Machine-learning estimates, not calculations

oP10-CrB4(101) deposited on tetragonal ZrSiSe(001) was studied in ML-predicted r²SCAN+rVV10, where its ideal work of separation equals 0.78 J/m².

Within ML-predicted r²SCAN+rVV10, P63/mmc Cr2AlC(0001) on I4/m CsAgO(101) (remark: this method failed a lab check: work of separation) is found to have an ideal work of separation of 0.9 J/m².

Within ML-predicted r²SCAN+rVV10, Fm-3m TbTe(100) on I41/amd Sn(100) is found to have an ideal work of separation of 0.93 J/m².

Within ML-predicted r²SCAN+rVV10, I4/mcm Mo2B(001) on P-6m2 ZrTe(10-10) is found to have an ideal work of separation of 2.35 J/m².